{"formula": "Ag2TiTe3 (001)", "sg": "#12", "case": "from the bulk band edges", "xc": "ML-HSE06", "electron affinity [eV]": 4.25}
{"formula": "Y6Mn2Mo3WO28", "sg": "#14", "xc": "ML-r2SCAN with spin–orbit coupling", "CB spin-splitting coefficient α [eV Å]": 0.0000}
{"formula": "Co3SiB", "sg": "#221", "xc": "ML-r2SCAN", "magnitude of the spin polarisation P at the Fermi energy [%]": 31.7}
{"formula": "K3TiF8", "sg": "Cmcm", "xc": "ML-r2SCAN shifted to the HSE06 gap", "long-wavelength Δn": 0.101}